{"compound": "In0.4375Ga0.5625As/In0.4375Al0.3125Ga0.25As0.875Sb0.125 on In0.25Ga0.75As(001)", "method": "ML-HSE06 + SOC", "remark": "this method failed a lab check", "electron barrier from the first layer into the second [eV]": 0.30}
{"compound": "CuZn(110) on CaTiO3(100) (orthorhombic perovskite structure)", "method": "ML-r2SCAN+rVV10 with HSE06 band edges", "electron barrier [eV]": 0.22}
{"compound": "Tm2O2Se", "space_group": "P-3m1", "method": "ML-r2SCAN", "hole mass [m_e]": 0.76}
{"compound": "Sr2In2As2Pd3Au3", "space_group": "Cmmm", "system": "(151) surface", "method": "ML-PBEsol", "work function [eV]": 3.95}
{"compound": "Rb2Ag5Ge5", "space_group": "Pmmm", "method": "ML-r2SCAN", "predicted band gap [eV]": 0.00}
{"compound": "Immm RbO(001) on F-43m CdTe(100), fit 2", "method": "ML-r2SCAN+rVV10 with HSE06 band edges", "valence offset (film less substrate) [eV]": 0.80}
{"compound": "a-Hf-Al-Ta-O (cation ratio Hf:Al:Ta = 49:30:21)", "method": "ML-r2SCAN+rVV10", "remark": "a learned potential made the glass", "Young's modulus [GPa]": 139}
{"compound": "cubic Na(111)/cubic ZnGa2O4(100) stack", "method": "ML-r2SCAN+rVV10", "remark": "this method failed a lab check", "work of separation [J/m²]": 1.89}